Formula, Space group, Functional, Vibrational contribution to the free energy at 200 K [meV/atom]
Th2O(PO4)2 (dithorium oxide phosphate), P222, ML-r2SCAN, 70
FrSe, I4/mcm, ML-r2SCAN+rVV10, -42
RuPd, C2/m, ML-r2SCAN+rVV10, 9
DyLu3CrS9, Pnma, ML-r2SCAN, 16
CuF2, R-3m, ML-r2SCAN+U+rVV10, 35
Tb2O2Te (terbium oxide telluride), C2/c, ML-r2SCAN, 22
ZrInHfO6, P42nm, ML-r2SCAN+U, 46
TlMo2O2F7, Pmmn, ML-r2SCAN+U+rVV10, 34